Estimates, from a fitted model

For each compound: ML-estimated volume per atom [Å³]; ML-estimated total thermal conductivity [W/(m K)]; ML-estimated Young's modulus [GPa]; ML-estimated formation enthalpy [eV/atom]
Cu$_{7}$Mo$_{4}$S$_{19}$ | 21.7, 4.7, 40.4, -0.48
SrVNiP$_{2}$O$_{9}$ | 12.12, 2.1, 119, -2.58
NaTa4Tl3P2O17 | 14.55, 1.2, 117, -2.56
CsAlC$_{4}$H$_{12}$ | 11.69, 2.0, 15.8, -0.24
TeAs$_{8}$O$_{18}$ | 14.29, 2.3, 52, -1.28
tetragonal BVO$_{4}$ (No. 82) | 12.41, 10, 67, -2.41
CuH$_{4}$Pr$_{6}$BO$_{2}$ | 17.47, 7.2, 100, -1.26
NdCr$_{2}$O$_{10}$ | 15.79, 2.1, 40.6, -1.83
La$_{3}$Fe$_{5}$O$_{12}$ | 12.91, 4.3, 155, -2.56
Al$_{2}$CCl$_{2}$ | 17.54, 8, 68, -1.14
ZnPb$_{2}$I$_{2}$N$_{4}$O$_{4}$ | 21.2, 0.9, 25.9, -0.50
lithium magnesium borate | 9.04, 5.2, 140, -2.83
monoclinic Li$_{2}$Cu(CO$_{3}$)$_{2}$ (No. 14) | 10.37, 2.7, 61, -1.71
Mn$_{2}$CrC$_{9}$BrO$_{9}$ | 16.90, 3.6, 35.5, -0.91
BaH6C3O2I2Br | 17.14, 0.9, 16.2, -0.77
Rb$_{2}$La$_{3}$Nb$_{3}$O$_{13}$ | 15.38, 1.4, 118, -3.19
LiMgSiHO$_{4}$ | 10.36, 3.7, 99, -2.70
Ag$_{2}$Hg$_{7}$Ge$_{8}$Br$_{6}$ | 25.9, 1.4, 33.6, -0.30
orthorhombic LiInC$_{4}$O$_{8}$ (No. 62) | 12.06, 2.2, 49.1, -1.52
HoPd0.1AuPt0.9 | 19.35, 22, 123, -0.93
BiSbS$_{4}$ | 24.0, 1.1, 43.7, -0.28
LiScMo$_{2}$O$_{8}$ | 12.32, 2.7, 87, -2.49
AsB3O6 | 11.32, 5.7, 62, -2.27
Rb$_{2}$PtGe$_{4}$N$_{4}$ | 19.15, 4.3, 89, -0.27
CrRbSe2 (R3m) | 24.2, 1.7, 70, -1.01
orthorhombic DyNiAs$_{3}$ (No. 57) | 18.33, 8, 130, -0.78
Na$_{2}$PdF$_{6}$ | 12.99, 2.1, 43.9, -2.23
iron thiogermanate | 18.74, 2.1, 82, -0.52
ZrCo0.087C0.783 | 14.09, 15, 293, -0.95
Si6H2F3 | 16.11, 6.0, 42.6, -0.97
BaOs$_{2}$P$_{2}$ | 19.92, 16, 149, -0.73
Na$_{2}$Pb$_{3}$Cl$_{8}$ | 26.4, 0.49, 24.2, -1.49